Estimates, from a fitted model

For each compound: ML-estimated fundamental gap [electronvolts]; ML-estimated enthalpy of formation [eV/atom]
Ir0.94Pt0.06I2O: 0.83, -0.39
Te₂Ga₃Br₃O₉: 3.26, -1.47
Cs₆Sr₃Ho₄Mo₆O₃₀: 3.53, -2.72
monoclinic Ga₂O₂.₈Te₀.₂ (C2/m): 3.56, -2.16
VIn24O41: 3.60, -1.92
CaTa3.4Nb0.6O11: 4.17, -3.17
RbGaSn2S6: 2.72, -0.85
Ba₃Y₀.₀₁Gd₀.₉₉InS₆: 2.95, -2.07